Calculated results with some random noise added

4H-SiC, B on Si's site next to a vacancy of Si
functional: approximate HSE06
remark: B_Si–v_Si(0) can rearrange into a lower defect; B_Si–v_Si can rearrange into a lower defect; v_Si can rearrange into a lower defect
neutral binding energy: 0.7 eV

cubic InP in F-43m, C on P's site next to Mg on In's site
functional: approximate HSE06
pair binding energy for a Fermi level at the conduction band's bottom: -0.45 eV

hafnon, HfSiO4, H_i interstitial beside substitutional Y on the Hf sublattice
functional: approximate HSE06
binding energy for all-neutral constituents: 6.57 eV

wurtzite GaN, C_N-Ca_Ga complex
functional: approximate HSE06
binding energy (positive if they attract) (C_N(0) + Ca_Ga(-1) → C_N–Ca_Ga(-1)): 0.41 eV

bulk 2H-MoS2, interstitially diffusing Cr with charge +1, unpaired electrons: 5
functional: approximate r2SCAN
rate-limiting migration barrier (within the (0 0 1) plane): 0.52 eV

InGaZnO4 in P2/m, H at an interstitial site next to a single Al atom replacing Zn, an ordered alloy
functional: approximate HSE06
fixed-charge binding energy for Al_Zn(+1) + H_i(+1) → Al_Zn–H_i(+2): -0.64 eV

monoclinic ZrO2, nearest-neighbor pair of substitutional Ga on the Zr sublattice and a Ca_Zr substitution
functional: approximate HSE06
remark: the host may rearrange around Ca_Zr–Ga_Zr(0); the host may rearrange around Ca_Zr(0)
complex binding energy for total charge 0: 0.7 eV

monoclinic HfO2 in P21/c, Sr on Hf's site next to Ti on Hf's site
functional: approximate HSE06
(-2/-3) level measured from the valence band maximum: 4.8 eV

zinc-blende GaP in F-43m, P vacancy paired with an extra, interstitial H atom
functional: approximate HSE06
remark: v_P–H_i can rearrange into a lower defect; v_P can rearrange into a lower defect
binding energy for E_F pinned at the valence band's top: 1.18 eV

Hf0.5Zr0.5O2 in hafnia's polar orthorhombic form, with Hf and Zr in alternate (001) planes, complex of Ta on the Hf site and the Hf vacancy
functional: approximate HSE06
remark: Ta_Hf–v_Hf(-5) may not be converged; some electrons of Ta_Hf(-4) may be the host's own; v_Hf can rearrange into a lower defect
complex binding energy with E_F at the conduction band's bottom: -1.21 eV

La2O3, interstitial Co atom [+1], hexagonal, unpaired electrons: 2
functional: approximate r2SCAN
kinetic barrier to long-range diffusion (within the (0 0 1) plane): 0.98 eV

zinc-blende GaAs, Ga_As-Se_As pair
functional: approximate HSE06
remark: at or just beyond a band edge in HSE06
+2/+1 thermodynamic level (from VBM): -0.24 eV

SnO2 in P42/mnm, Y_Sn–V_Sn complex in the -5 charge state, rutile
functional: approximate r2SCAN
remark: r2SCAN's barrier changed by -0.40 eV from the smaller supercell to the larger, so it may not be converged in the cell's size; The guest and the vacancy have formal charges of one sign, so they may repel, and be kept together only by the definition
diffusion barrier (in all three dimensions): 2.52 eV

wurtzite AlN, S at a site normally held by N and Zr at a site normally held by Al on neighbouring sites
functional: approximate HSE06
binding energy at E_F = the valence band's top: -0.84 eV

orthorhombic Si2N2O, one P atom in place of a host Si atom directly beside a single Al atom replacing Si
functional: approximate HSE06
location of ε(+1/0) above the valence band edge: 0.68 eV

Ge-I, vacant germanium site
functional: approximate HSE06
thermodynamic -3/-4 level above the valence band: 0.64 eV

beta-Si3N4, nearest-neighbour pair of Ti substituting for Si and the Si-on-N substitution
functional: approximate HSE06
ε(+1/0) referenced to the valence band edge: 2.96 eV

β-Ga2O3, Ge_Ga-Si_Ga pair
functional: approximate HSE06
binding energy (positive if they attract) (Fermi level at the conduction band's bottom): -0.03 eV

α-Al2O3, Au interstitial in charge state -1
functional: approximate r2SCAN
remark: In r2SCAN a form with the displaced host atom further from the guest, or the host further rearranged, lies up to 0.1 eV below the lowest compact form
activation energy for migration (in all three dimensions): 1.2 eV

zinc-blende GaSb in F-43m, Be on Ga's site next to a vacancy of Ga
functional: approximate HSE06
remark: Be_Ga–v_Ga(-1) may not be converged
position of the -1/-2 level above the VBM: 0.12 eV

α-quartz SiO2, nearest-neighbour pair of substitutional Ga on the Si site and an extra K atom between lattice sites
functional: approximate HSE06
transition level above valence band (+1/0): 0.86 eV

TiN in Fm-3m, Ag migration by the vacancy mechanism, rock-salt, on Ti's site, paired with a vacancy of Ti
functional: approximate r2SCAN
long-range migration barrier (in all three dimensions): 3.04 eV

sphalerite ZnTe, N-on-Te substitution next to Cl occupying one Te site
functional: approximate HSE06
remark: the host may rearrange around Cl_Te–N_Te(-2); the host may rearrange around Cl_Te(-1)
binding energy (attraction positive) for Cl_Te(-1) + N_Te(-1) → Cl_Te–N_Te(-2): -0.71 eV

cubic BAs in F-43m, Si replacing an As atom next to Si replacing an As atom
functional: approximate HSE06
position of the -1/-2 level above the VBM: -0.18 eV